Estimates, from a fitted model

For each compound: ML-estimated heat of formation [eV per atom]; ML-estimated average atomic volume [Å^3]; ML-estimated highest phonon frequency [THz]; ML-estimated temperature of fusion [kelvin]
IrCo8 is 0.00 11.53 8.0 1699
PdK2I6 is -0.83 38.0 6.0 625
Cs4CO3 is -1.53 27.1 33 872
tetragonal Hf5Si3 (space group I4/mcm) is -0.84 18.22 12 2802
AlBCo is -0.38 9.99 23 1568
NCl3 is 0.09 25.0 30 192
hexagonal Ga2Ti (space group P6_3/mmc) is -0.44 15.80 8.4 1448
cubic Ir2Ti (space group Fd-3m) is -0.57 15.03 8.0 2290